* CrTiP2O8 (No. 1): ML-r²SCAN+U shear modulus 57 GPa
* NaSbO3–BaxCa1−xZrO3 (x = 0.5) heterointerface grown on SrZrO3(001): an ML model of a dielectric-dependent hybrid + SOC (remark: this method failed a lab check) electron barrier from the first layer into the second 3.06 eV
* Pb3P(100) (No. 82): ML-r2SCAN work function 3.95 eV
* Os4FeMn3 (No. 166): ML-r2SCAN predicted band gap 0.00 eV